Calculated results with some random noise added

{"formula": "monoclinic ZrO2", "sg": "P21/c", "case": "Y_Zr substitution beside Ti substituting for Zr", "xc": "approximate HSE06", "binding energy for Ti_Zr(0) + Y_Zr(-1) → Ti_Zr–Y_Zr(-1) [eV]": 0.4}
{"formula": "β-Si3N4", "sg": "P63/m", "case": "B on the Si sublattice as a nearest neighbour of the V_N defect", "xc": "approximate HSE06", "binding energy for all-neutral constituents [eV]": 4.58}
{"formula": "4H-SiC", "case": "first-neighbour pair formed by Ge occupying one Si site and the Mg_Si substitutional defect", "xc": "approximate HSE06", "binding energy (positive if they attract) (Ge_Si(0) + Mg_Si(-1) → Ge_Si–Mg_Si(-1)) [eV]": -0.01}
{"formula": "wurtzite GaN", "sg": "P63mc", "case": "C_Ga-Li_Ga complex", "xc": "approximate HSE06", "remark": "the host may rearrange around C_Ga–Li_Ga(+2)", "pair binding energy (C_Ga(+2) + Li_Ga(0) → C_Ga–Li_Ga(+2)) [eV]": 1.49}
{"formula": "HfO2", "sg": "Pca21", "case": "F_O substitutional defect and an empty Hf lattice site side by side", "xc": "approximate HSE06", "remark": "F_O–v_Hf(-5) may not be converged; F_O–v_Hf can rearrange into a lower defect; v_Hf(-4) may not be converged; v_Hf can rearrange into a lower defect", "pair binding energy at total charge -5 [eV]": 0.81}
{"formula": "bulk 2H-MoS2", "case": "nearest-neighbour pair of C occupying one S site and a single C atom replacing S", "xc": "approximate HSE06", "defect-pair binding energy for C_S(-1) + C_S(0) → C_S–C_S(-1) [eV]": 0.92}
{"formula": "tungstenite (WS2)", "sg": "P63/mmc", "case": "nearest-neighbor pair of a vacancy on the S site and substitutional Cl on the S sublattice", "xc": "approximate HSE06", "association energy for Cl_S(+1) + v_S(-1) → Cl_S–v_S(0) [eV]": 0.53}
{"formula": "α-Al2O3", "case": "Ti at a site normally held by Al and a single Mg atom replacing Al side by side", "xc": "approximate HSE06", "binding energy when E_F lies at the conduction band's bottom [eV]": -0.41}
{"formula": "bixbyite In2O3", "case": "extra F atom between lattice sites directly beside Zr occupying one In site", "xc": "approximate HSE06", "remark": "F_i can rearrange into a lower defect", "fixed-charge binding energy for Zr_In(+1) + F_i(0) → Zr_In–F_i(+1) [eV]": 0.79}
{"formula": "cuprite Cu2O", "case": "Mg_Cu-Zn_Cu complex", "xc": "approximate HSE06", "remark": "the host may rearrange around Mg_Cu–Zn_Cu(0)", "binding energy (attraction positive) for Mg_Cu(0) + Zn_Cu(0) → Mg_Cu–Zn_Cu(0) [eV]": 1.1}
{"formula": "wurtzite ZnO", "sg": "P63mc", "case": "Ga on Zn's site next to Li on Zn's site", "xc": "approximate HSE06", "remark": "a level of Li_Zn(0) may be missing; Li_Zn probably holds its hole too weakly here", "Fermi-level-dependent binding energy at the valence band's top [eV]": 0.77}
{"formula": "diamond cubic Si", "case": "Zn on Si's site next to a vacancy of Si", "xc": "approximate HSE06", "equilibrium binding energy at the valence band's top [eV]": 2.41}